Learned estimates of DFT results for real and hypothetical materials (not first-principles results).

La3CuGeSe7 (P63) by ML-HSEsol → estimated band gap 2.14 eV
AlIr2O6 (P21/m) by ML-DFT-HSE06 → estimated band gap 0.14 eV
NiCo3Ca2 (Fmmm) by ML-DFT-r2SCAN → plasma frequency 3.23 eV
SiGe (Ge fraction 0.21875)/SiSn (Sn fraction 0.09375) heterojunction, strained to GaAs (001) by ML-HSE06 with spin–orbit coupling (remark: this method failed a lab check) → hole barrier from the first layer into the second 0.00 eV
CuYTe2 (P3m1), substitutional nitrogen impurity at the tellurium site by ML-r2SCAN+rVV10 with HSE06 band edges (remark: further charges may be stable) → transition level above valence band (0/-1) 0.03 eV
a-Sc0.6In0.4O1.5 gate dielectric on GaN by ML-r2SCAN with hybrid band edges (remark: a learned potential made the glass; this method failed a lab check) → electron barrier 0.01 eV
BiAg5S4 (Immm) by ML-DFT-r2SCAN → hole mass 0.37 m_e
InSiP3 (Pnma), silicon vacancy defect, in the growth that favours it most by ML-r2SCAN with HSE06 band edges (remark: further charges may be stable) → formation energy with Fermi level in mid gap 1.58 eV